Machine-learning estimates, not calculations

crystal  functional  remark  work of separation [J/m2]
lead(001) on ditungsten carbide (101)  estimated r²SCAN+rVV10  this method has passed no lab check, and failed one on pairs that react  1.96
magnesium(0001) on hafnium germanate (001)  estimated r²SCAN+rVV10  this method failed a lab check: a work of adhesion's change between two substrates  1.34